Surrogate-model predictions for possibly hypothetical materials:

Formula; Method; Remark; Static relative permittivity
amorphous Si74As26 oxide; ML-DFT (r2SCAN); a learned potential made the glass; 4.45
amorphous Ge30Si8Te39S23; ML-DFT (r2SCAN); a learned potential made the glass; 16.3
amorphous Sn0.61Ge0.22W0.17O2.17; ML-DFT (r2SCAN); a learned potential made the glass; 12.5
amorphous Al0.62Sc0.21In0.17O1.5; ML-DFT (r2SCAN); a learned potential made the glass; 11.9
amorphous Bi92Ta8 oxide; ML-DFT (r2SCAN); a learned potential made the glass; 27.0
amorphous Hf0.57La0.43OxNy (N/(N+O) = 0.17); ML-DFT (r2SCAN); a learned potential made the glass; 23.1
amorphous Si0.31Al0.28P0.21B0.2O1.865; ML-DFT (r2SCAN); a learned potential made the glass; 4.32
amorphous Si0.5La0.32Nb0.18OxNy (N/(N+O) = 0.59); ML-DFT (r2SCAN); a learned potential made the glass; 18.2